Estimates, from a fitted model

ML-estimated band gap energy [eV]
NaPbCO3Cl (P-6m2): 4.14
O$_{0.1}$Ti$_{0.9}$TeS: 0.31
Al$_{0.1}$Ga$_{0.9}$N: 3.55
Ag$_2$NiGeSe$_4$: 0.97
Lu$_6$TiCoW$_2$O$_{18}$: 2.54
Gd$_{1.47}$Sn$_2$Dy$_{0.53}$O$_7$: 4.81
Tl7SBr5: 2.16
GeSb4S7: 1.63
VCdLiO4: 3.18
Sb$_{0.05}$Nb$_{0.95}$O$_3$: 2.98
Ta$_2$O$_{4.2}$S$_{0.8}$: 2.73
LiPO$_2$ (C2/c, no. 15): 6.33
TbAgS2: 2.24
In$_{0.9}$Ga$_{0.1}$As$_{0.59}$P$_{0.41}$: 0.87
Gd(AlS$_2$)$_3$: 2.89
Al5As3Se3: 2.14